# Values estimated by a neural network for possibly hypothetical materials

[ML-r2SCAN with HSE06's shift] amorphous Si71Zr19B10 oxide (remark: a learned potential made the glass; this method failed a lab check): estimated optical band gap (Tauc) = 6.0 eV
[ML-r2SCAN with HSE06's shift] amorphous B55Al45 oxynitride with 24% N (remark: a learned potential made the glass; this method failed a lab check): estimated optical band gap (Tauc) = 5.5 eV
[ML-r2SCAN with HSE06's shift] germanium aluminum oxide glass (Ge0.82Al0.18O1.91) (remark: a learned potential made the glass; this method failed a lab check): estimated optical band gap (Tauc) = 4.7 eV
[ML-r2SCAN with HSE06's shift] SiAlSrON glass (16.3 at.% Si, 15 at.% Al, 14.1 at.% Sr, 25.7 at.% O and 29 at.% N) (remark: a learned potential made the glass; this method failed a lab check): estimated optical band gap (Tauc) = 4.1 eV
[ML-r2SCAN with HSE06's shift] amorphous Si76Zr24 oxynitride with 70% N (remark: a learned potential made the glass; this method failed a lab check): estimated optical band gap (Tauc) = 3.6 eV
[ML-r2SCAN with HSE06's shift] amorphous Hf39Al26Si21Mo14 oxynitride with 19% N (remark: a learned potential made the glass; this method failed a lab check): estimated optical band gap (Tauc) = 3.7 eV
[ML-r2SCAN with HSE06's shift] InBaLuON glass (29.9 at.% In, 11.8 at.% Ba, 7.3 at.% Lu, 17.9 at.% O and 33.2 at.% N) (remark: a learned potential made the glass; this method failed a lab check): estimated optical band gap (Tauc) = 1.9 eV
[ML-r2SCAN with HSE06's shift] HfLaYON glass (27 at.% Hf, 8.9 at.% La, 2.7 at.% Y, 41.8 at.% O and 19.7 at.% N) (remark: a learned potential made the glass; this method failed a lab check): estimated optical band gap (Tauc) = 3.6 eV